Estimated by a model fitted to DFT

crystal	method	remark	W_sep [J/m²]
SrGa4(112) with a NbRu(101) overlayer	ML-r2SCAN+rVV10	-	2.67
GaO2H(100) with a Cu(100) overlayer	ML-r2SCAN+rVV10	this method failed a lab check: work of separation	0.7
Pm-3m Ti3InN(110) on R-3m Sr2NBr(10-14)	ML-r2SCAN+rVV10	this method failed a lab check: work of separation	1.93
TiTe2(0001) with a LaRu2(111) overlayer	ML-r2SCAN+rVV10	-	1.58
Zr5Te6(10-10) with a Pt2Ge3(100) overlayer	ML-r2SCAN+rVV10	-	1.86
Pd16S7(110) with a Nb3Si2(111) overlayer	ML-r2SCAN+rVV10	-	3.7
Cu2ZnGeS4(110) with a Nb3Au(110) overlayer	ML-r2SCAN+rVV10	this method failed a lab check: work of separation	2.76
Immm Nb3B4(001) on Pm-3n V3Ge(110)	ML-r2SCAN+rVV10	-	5.45
Pnma CoB(210) on Fm-3m Pt(100)	ML-r2SCAN+rVV10	-	4.51
RbYS2(10-14) with a FePt(100) overlayer	ML-r2SCAN+rVV10	this method failed a lab check: work of separation	1.17
WS2(0001) with a RuB2(100) overlayer	ML-r2SCAN+rVV10	this method failed a lab check: work of separation	0.72
Fe2B(211) with a RuAl(110) overlayer	ML-r2SCAN+rVV10	-	4.24
Pm-3m PaIr3(100) on Pnma PtSi(011)	ML-r2SCAN+rVV10	-	4.27
hexagonal Co(0001) with an YSi(001) overlayer	ML-r2SCAN+rVV10	-	2.8
AgAlO2(10-10) with a SnF3(110) overlayer	ML-r2SCAN+rVV10	-	0.75
Fm-3m Fe3Si(110) on P4/mcc TaTe4(110)	ML-r2SCAN+rVV10	-	1.53